Surrogate-model predictions for known or invented materials (not simulated directly):

ML-r2SCAN+rVV10 shifted to the HSE06 gap predicts that C13H15BrOTh2 (Pm, monoclinic) has a predicted onset above band gap of 0.11 eV.
ML-r2SCAN, against HSE06's band edges predicts that interstitial H in Cu2Hg2Be3SiTe8 (C2) has a defect's deepest level, from the nearer band edge of 0.44 eV.
ML-r2SCAN+rVV10 shifted to the HSE06 gap predicts that C13H12AlF3N2 (P-1, triclinic) has an onset of direct absorption at 1 per μm of 3.3 eV.
ML-DFT (r2SCAN) gives Y6AuIn5 (Cmmm) a resistivity times mean free path along best axis of 23 ×10⁻¹⁶ Ω m².
ML-r2SCAN+U predicts that the potassium neptunium oxide K2NpO4 (I4/mmm, tetragonal) has an elastic constant (C66) of 40 GPa.
ML-DFT (r2SCAN) gives CaTaNF4 (P-1, triclinic) a distance to the next conduction band of 0.1 eV.
ML-r2SCAN shifted to the HSE06 gap with spin–orbit coupling predicts that KLiRe2Mo4O16 (P-1, triclinic) has a refractive index at long wavelengths of 2.3.
ML-hybrid DFT (HSE06) predicts that the bismuth molybdenum oxide Bi2MoO6 (P42/mnm, tetragonal) has a largest atomic moment of 0.5 μB.